- orthorhombic Ir4Ca3O8 in Cmcm, No. 63, (130) face: ML-r2SCAN meta-GGA γ_surf 1.15 J m⁻²
- ScAsSe2Te2 in P-1, (011) surface, from the bulk band edges: ML-HSE06 hybrid DFT ionization potential (IP) 5.72 eV
- AcHF4 in Cmcm: ML-HSE06 hybrid DFT estimated bandgap 9.19 eV
- NaAgSiS3 in Cc, Sr on Ag's site: ML-r2SCAN with HSE06 band edges (remark: further charges may be stable) (0/1+) thermodynamic transition level above the valence band edge 2.77 eV
- tetragonal Hg2Sc2Ba2S in I4/mmm, No. 139, (001) face: ML-r2SCAN+rVV10 γ_surf 0.33 J m⁻²
- R3m KNO3(11-20) on F-43m GaAs(110): ML-r2SCAN+rVV10 with HSE06 band edges valence band lineup (KNO3 measured from GaAs) -3.97 eV
- rhombohedral Ir3Co12Ga10Zr2Hf5 in R3m, No. 160, (10-10) face: ML-r2SCAN meta-GGA γ_surf 2.17 J m⁻²
- orthorhombic magnesium gallate (MgGa2O4) in Imma, No. 74, Ga-on-Mg antisite defect (Ga_Mg): ML-HSE06 hybrid DFT (remark: further charges may be stable) (0/1+) thermodynamic transition level above the valence band edge 4.53 eV
- GaAs–Hg0.0625Zn0.875Cd0.0625Se0.4375Te0.5625 heterointerface (substrate: GaAs(001)): ML-HSE06 with spin–orbit coupling (remark: this method failed a lab check) conduction band lineup (Hg0.0625Zn0.875Cd0.0625Se0.4375Te0.5625 measured from GaAs) 0.34 eV
- hexagonal Sn2NiNb6 in P-62m, No. 189: ML-r2SCAN meta-GGA average linear thermal expansion coefficient at 300 K 7.8 ppm/K
- tetragonal Sn16Ag8TiZr7 in P4/nmm, No. 129: ML-r2SCAN meta-GGA ΔE_f -0.26 eV/atom
- tetragonal PdTb10O10F14 in P42/mnm, No. 136: ML-r2SCAN and HSE06 clamped-ion dielectric permittivity ε(∞) 3.24
- Ba2Cu3PtO7 in C2/c: ML-r2SCAN+U average linear thermal expansion coefficient at 300 K 9.7 ppm/K
- film of Cu(111) on CaWO4(001): ML-r2SCAN+rVV10 with HSE06 band edges n-type SBH 1.21 eV
- a-Al2O3 with a Sb3Sn overlayer, with 4.5 interfacial O atoms per nm²: ML-r2SCAN meta-GGA (remark: a learned potential made the glass) work of separation W_sep without relaxation 1.79 J m⁻²
- fcc gold, copper dissolved at low concentration: ML-r2SCAN meta-GGA enthalpy of solution from the pure element 0.02 eV
- trigonal O5Zn2Si in P3m1, No. 156, (01-11) face: an ML model of the study of adsorption in HSE06 (starting from r2SCAN's structures) HSE06 adsorption energy of H -1.44 eV
- tetragonal Mn4Li4Na8H21F3 in I4/mmm, No. 139: ML-r2SCAN meta-GGA bulk modulus K 40.3 GPa
- amorphous In51Si21S28: ML-r2SCAN+rVV10 (remark: a learned potential made the glass) volumetric mass density 5.07 g/cc
- Ti3Rh5/AlGaSb2(001) stack: ML-r2SCAN with HSE06 band edges (remark: this method failed a lab check) n-type SBH 0.55 eV
- copper containing dissolved nitrogen at 800 kelvin: ML-r2SCAN meta-GGA segregation free energy at grain boundaries (ΔF_seg) -0.57 eV
- tetragonal ZnCdSi2P4 in I-4, No. 82, W at the Si position (W_Si): ML-HSE06 hybrid DFT (remark: further charges may be stable) (1-/0) thermodynamic transition level above the valence band edge 1.67 eV
- tetragonal MoTa2ZrC2N2 in P4mm, No. 99: ML-r2SCAN meta-GGA average linear thermal expansion coefficient at 300 K 5.7 ppm/K
- Dy2HfS5 in Pnma, (110) surface, from the bulk band edges: ML-r2SCAN meta-GGA (remark: 4f levels left out) ionization potential (IP) 5.80 eV